Neural-network predictions for known or invented materials (not first-principles results)

ML-HSE run on pyrochlore Gd₂Sn₂O₇ finished: ε∞ = 3.95
ML-HSE run on Rh2O3(II)-type Cr₂O₃ finished: ε∞ = 5.36
ML-HSE run on AlMo(PO4)3 (space group P21/c) finished: ε∞ = 3.04
ML-HSE run on Ba2SiTe2Se2 (space group P21/m) finished: ε∞ = 5.60
ML-r²SCAN run on trigonal Li₆Be₂Cd₇Ge₃O₁₈ (space group P3̄m1) finished: ε_elec from r2SCAN = 3.75
ML-HSE run on monoclinic Fe₂V₄O₉ (space group C2/c) finished: ε∞ = 6.16
ML-HSE run on monoclinic Pb₂TeO₅ (space group C2/c) finished: ε∞ = 4.89
ML-HSE run on monoclinic CdAgSn₂₁Mo₃AsO₅₂ (space group P2₁/c) finished: ε∞ = 4.57
ML-HSE run on tetragonal K₂SrOsO₆ (space group I4/m) finished: ε∞ = 4.15
ML-r2SCAN+U and HSE06 run on triclinic Cu₂MgV₂O₈ (space group P1̄) finished: ε∞ = 4.03
ML-HSE run on hexagonal SrNb₄O₁₁ (space group P6₃22) finished: ε∞ = 5.12
ML-HSE run on tetragonal CdAs₂S₆ (space group P4/nbm) finished: ε∞ = 5.21
ML-r²SCAN run on La2HAsO2 (space group Cmcm) finished: ε_elec from r2SCAN = 7.23
ML-r²SCAN run on tetragonal NaPtPS₄ (space group I4/mcm) finished: ε_elec from r2SCAN = 4.89
ML-r²SCAN run on Na4Tl4TeSBr4 (space group P-1) finished: ε_elec from r2SCAN = 5.08
ML-HSE run on monoclinic RbSbS₂ (space group Cm) finished: ε∞ = 5.09